# A fitted model's guesses for possibly hypothetical materials (not simulated directly)

trigonal calcium dibromide (CaBr₂) (space group No. 156) by ML-r2SCAN+rVV10 and r2SCAN => electron polaron mass 1.55 m_e
rhombohedral TlCeSe₂ (space group No. 166) by ML-r2SCAN+rVV10 and r2SCAN => electron polaron mass 4.8 m_e
monoclinic SrAgYSe₃ (space group No. 11) by ML-r2SCAN => electron polaron mass 0.66 m_e
monoclinic Ba₂SeO₅ (space group No. 15) by ML-r2SCAN => electron polaron mass 1.29 m_e
cubic rubidium dititanate (Rb₂Ti₂O₅) (space group No. 215) by ML-r2SCAN => electron polaron mass 10.7 m_e
orthorhombic EuGa₄O₇ (space group No. 31) by ML-r2SCAN => electron polaron mass 0.54 m_e
orthorhombic BaLa₂Al₂S₇ (space group No. 55) by ML-r2SCAN => electron polaron mass 1.05 m_e
tetragonal AgIn₅Te₈ (space group No. 111) by ML-r2SCAN+rVV10 and r2SCAN => electron polaron mass 0.111 m_e
Mg7CdPt12Se32 (space group Ibca) by ML-r2SCAN => electron polaron mass 0.367 m_e
orthorhombic LaGa₂P₃ (space group No. 36) by ML-r2SCAN => electron polaron mass 0.41 m_e
trigonal GaGeO₃ (space group No. 162) by ML-r2SCAN => electron polaron mass 0.340 m_e
Mg2InVN4 (space group I-42d) by ML-r2SCAN => electron polaron mass 0.92 m_e
orthorhombic BaSnNbN₃ (space group No. 33) by ML-r2SCAN => electron polaron mass 1.50 m_e
cubic NaLiBa₂H₆ (space group No. 225) by ML-r2SCAN => electron polaron mass 0.71 m_e
Li5InI2N2 (space group P1) by ML-r2SCAN => electron polaron mass 0.44 m_e
Zn2HfO5 (space group Imm2) by ML-r2SCAN => electron polaron mass 0.87 m_e